* BaPdF6 [R-3m]: ML-r2SCAN meta-GGA electron effective mass m* 2.63 m₀
* hexagonal Ba3MgAgTe8 [P-62m]: ML-HSE06 hybrid DFT predicted band gap 0.00 eV